Surrogate-model predictions for real and hypothetical materials (not first-principles results):

We ran ML-r²SCAN on non-crystalline Fe–Co–B–P (45 at.% Fe, 11 at.% Co, 30 at.% B and 14 at.% P) (remark: a learned potential made the glass) and found that its formation energy is -0.07 eV/atom.
We ran ML-r²SCAN+rVV10 on amorphous Si88Ge7P5 oxide (remark: a learned potential made the glass) and found that its formation energy is -2.84 eV/atom.
We ran ML-r²SCAN+rVV10 on non-crystalline Sn–Ge–P–Se (13 at.% Sn, 6 at.% Ge, 15 at.% P and 66 at.% Se) (remark: a learned potential made the glass) and found that its formation energy is -0.14 eV/atom.
We ran ML-r²SCAN+rVV10 on non-crystalline Sn–Ag–Se (13 at.% Sn, 12 at.% Ag and 75 at.% Se) (remark: a learned potential made the glass) and found that its formation energy is -0.05 eV/atom.
We ran ML-r²SCAN+rVV10 on amorphous Ge54Zn46 oxide (remark: a learned potential made the glass) and found that its formation energy is -1.68 eV/atom.
When a-Fe–Nb–Zr–Ge (77 at.% Fe, 10 at.% Nb, 7 at.% Zr and 6 at.% Ge) is calculated with ML-r²SCAN (remark: a learned potential made the glass), the formation energy is 0.07 eV/atom.
When amorphous Ba65Bi30Mg5 oxide is calculated with ML-r²SCAN+rVV10 (remark: a learned potential made the glass), the formation energy is -2.33 eV/atom.
We ran ML-r²SCAN+rVV10 on amorphous Si31Sn29In28Zn12 oxide (remark: a learned potential made the glass) and found that its formation energy is -2.12 eV/atom.
We ran ML-r²SCAN on a-Ni–Mo–B (83 at.% Ni, 5 at.% Mo and 12 at.% B) (remark: a learned potential made the glass) and found that its formation energy is 0.04 eV/atom.
When amorphous As34Ge3Sb6S57 is calculated with ML-r²SCAN+rVV10 (remark: a learned potential made the glass), the formation energy is -0.10 eV/atom.
We ran ML-r²SCAN+rVV10 on non-crystalline GeGaSnZnO$_{x}$ (Ge:Ga:Sn:Zn = 44:38:10:8) (remark: a learned potential made the glass) and found that its formation energy is -1.80 eV/atom.
We ran ML-r²SCAN+rVV10 on non-crystalline In–Se–S (16 at.% In, 65 at.% Se and 19 at.% S) (remark: a learned potential made the glass) and found that its formation energy is -0.15 eV/atom.
We ran ML-r²SCAN+rVV10 on amorphous Si55Ca45 oxynitride with 29% N (remark: a learned potential made the glass) and found that its formation energy is -2.63 eV/atom.
We ran ML-r²SCAN+rVV10 on amorphous In73Zn16W11 oxide (remark: a learned potential made the glass) and found that its formation energy is -1.83 eV/atom.
When non-crystalline Ge–Si–Se–S (12 at.% Ge, 7 at.% Si, 5 at.% Se and 76 at.% S) is calculated with ML-r²SCAN+rVV10 (remark: a learned potential made the glass), the formation energy is -0.18 eV/atom.
We ran ML-r²SCAN+rVV10 on non-crystalline Hf-Sc-O-N (cation ratio Hf:Sc = 89:11, N/(N+O) = 0.5) (remark: a learned potential made the glass) and found that its formation energy is -2.71 eV/atom.
When amorphous Zr62Si35La3 oxide is calculated with ML-r²SCAN+rVV10 (remark: a learned potential made the glass), the formation energy is -3.40 eV/atom.
When non-crystalline Ge–As–Se–S (2 at.% Ge, 24 at.% As, 68 at.% Se and 6 at.% S) is calculated with ML-r²SCAN+rVV10 (remark: a learned potential made the glass), the formation energy is 0.00 eV/atom.
We ran ML-r²SCAN+rVV10 on amorphous Ge25Sb17Se30S28 (remark: a learned potential made the glass) and found that its formation energy is -0.19 eV/atom.
We ran ML-r²SCAN+rVV10 on non-crystalline SiCN (atomic ratio Si:C:N = 61:31:8, density 2.191 g/cm³) (remark: a learned potential made the glass) and found that its formation energy is 0.20 eV/atom.
We ran ML-r²SCAN+rVV10 on non-crystalline hafnium titanium oxide (Hf$_{0.7}$Ti$_{0.3}$O$_{2}$) (remark: a learned potential made the glass) and found that its formation energy is -3.61 eV/atom.
We ran ML-r²SCAN on amorphous Cu42Fe52Au6 (remark: a learned potential made the glass) and found that its formation energy is 0.16 eV/atom.
When amorphous C81H19 at 2.236 g/cm³ is calculated with ML-r²SCAN+rVV10 (remark: a learned potential made the glass), the formation energy is 0.40 eV/atom.
When non-crystalline SnSiGaInO$_{x}$ (Sn:Si:Ga:In = 44:24:18:14) is calculated with ML-r²SCAN+rVV10 (remark: a learned potential made the glass), the formation energy is -2.06 eV/atom.